Ca1 O12 Se4 Zn3 [C2] was studied in ML-r2SCAN+rVV10, where its Poisson's ratio ν equals 0.325.
As4 La3 Pr1 [Cmmm] was studied in ML-r2SCAN meta-GGA, where its Poisson's ratio ν equals 0.241.
Within ML-r2SCAN meta-GGA, Ir2 Rh1 Zr3 [Immm] is found to have a Poisson's ratio ν of 0.352.
Within ML-r2SCAN meta-GGA, Cu1 Ga1 Se1 Te1 [Pmm2] is found to have a Poisson's ratio ν of 0.298.
Within ML-r2SCAN+rVV10, Se4 Te3 Y4 [C2/m] is found to have a Poisson's ratio ν of 0.279.
Within ML-r2SCAN meta-GGA, NiRh9Pt2 [P4/mmm] is found to have a Poisson's ratio ν of 0.283.
Within ML-r2SCAN+U, Mn5 O24 P6 Ta1 [P1] is found to have a Poisson's ratio ν of 0.333.
Within ML-r2SCAN meta-GGA, SrSO$_{3}$ (strontium sulfite) [Pnma] is found to have a Poisson's ratio ν of 0.274.
Ag1 Cd2 In1 Se4 [I$\bar{4}$2m] was studied in ML-r2SCAN+rVV10, where its Poisson's ratio ν equals 0.385.
Within ML-r2SCAN+rVV10, TaOI2Br [C2/m] is found to have a Poisson's ratio ν of 0.234.
Mn5Ta6Se18 [P1] was studied in ML-r2SCAN meta-GGA, where its Poisson's ratio ν equals 0.249.
Within ML-r2SCAN+rVV10, Cs2 F4 Mg1 [Pnma] is found to have a Poisson's ratio ν of 0.309.
Within ML-r2SCAN+rVV10, O1 Pt1 Te2 Y4 [P2/m] is found to have a Poisson's ratio ν of 0.285.
Sc16Ge3As4P3 [R3m] was studied in ML-r2SCAN meta-GGA, where its Poisson's ratio ν equals 0.245.
Within ML-r2SCAN meta-GGA, Ga1 Rh4 Si3 Y2 [P$\bar{4}$m2] is found to have a Poisson's ratio ν of 0.368.
Within ML-r2SCAN+rVV10, C$_{26}$H$_{14}$Cl$_{2}$N$_{2}$O$_{4}$ [P$\bar{1}$] is found to have a Poisson's ratio ν of 0.320.